Estimates from a network trained on simulations

When V2FeIr in Pmmm is calculated with ML-DFT-r2SCAN, the resistivity ρ at 300 K is 26.8 μΩ-cm.

When Sc6C5 in C2/m is calculated with ML-DFT-r2SCAN, the resistivity ρ at 300 K is 60 μΩ-cm.

When La12Mg9Al20Fe6Pd3 in Cmcm is calculated with ML-DFT-PBEsol, the resistivity ρ at 300 K is 173 μΩ-cm.

We ran ML-DFT-r2SCAN on Hf5Ge4 in Cmce and found that its resistivity ρ at 300 K is 59 μΩ-cm.

When Mo3Al4 in I4/mmm is calculated with ML-DFT-PBEsol, the resistivity ρ at 300 K is 25.9 μΩ-cm.

We ran ML-DFT-r2SCAN on Pd2Cu2P in Ccc2 and found that its resistivity ρ at 300 K is 27.2 μΩ-cm.

We ran ML-DFT-r2SCAN on Mg4VCo2Ni5Au6 in P6_3/mmc and found that its resistivity ρ at 300 K is 27.9 μΩ-cm.

We ran ML-DFT-r2SCAN on Mn2In2Pb in P4/mbm and found that its resistivity ρ at 300 K is 47 μΩ-cm.

When Ti2Sn in P-62m is calculated with ML-DFT-r2SCAN, the resistivity ρ at 300 K is 68 μΩ-cm.

When Ba7MgTa9Sn6 in P4/mmm is calculated with ML-DFT-PBEsol, the resistivity ρ at 300 K is 93 μΩ-cm.

We ran ML-DFT-PBEsol on PrGa6Ag6PbAu4 in C2/c and found that its resistivity ρ at 300 K is 29.7 μΩ-cm.

When Ti2PN in R-3m is calculated with ML-DFT-PBEsol, the resistivity ρ at 300 K is 21.4 μΩ-cm.

When Mn14Fe21Ag3Pd2 in Fmmm is calculated with ML-DFT-r2SCAN, the resistivity ρ at 300 K is 41.8 μΩ-cm.

We ran ML-DFT-PBEsol on Co4Pd3Pt in P222_1 and found that its resistivity ρ at 300 K is 5.3 μΩ-cm.

When YRuZn4 in P-6m2 is calculated with ML-DFT-r2SCAN, the resistivity ρ at 300 K is 36.8 μΩ-cm.

When AlV12Zn2Cr2W in I4mm is calculated with ML-DFT-r2SCAN, the resistivity ρ at 300 K is 88 μΩ-cm.

We ran ML-DFT-r2SCAN on Zr6Al6Pb2Au5O13 in C2/m and found that its resistivity ρ at 300 K is 26.3 μΩ-cm.

When KAg3B in P6/mmm is calculated with ML-DFT-r2SCAN, the resistivity ρ at 300 K is 18.6 μΩ-cm.

When TmCo4In in F-43m is calculated with ML-DFT-r2SCAN, the resistivity ρ at 300 K is 40.3 μΩ-cm.

We ran ML-DFT-r2SCAN on Hf6FeN5 in C2/m and found that its resistivity ρ at 300 K is 62 μΩ-cm.

When ZrNb3Mn8 in Cm is calculated with ML-DFT-r2SCAN, the resistivity ρ at 300 K is 125 μΩ-cm.

When Co14Ni7Pd2Au in Fmm2 is calculated with ML-DFT-r2SCAN, the resistivity ρ at 300 K is 4.22 μΩ-cm.

We ran ML-DFT-r2SCAN on Ba3Be2C2 in P2_1/m and found that its resistivity ρ at 300 K is 65 μΩ-cm.

When La3Ni3Mo5W4 in Cmcm is calculated with ML-DFT-r2SCAN, the resistivity ρ at 300 K is 96 μΩ-cm.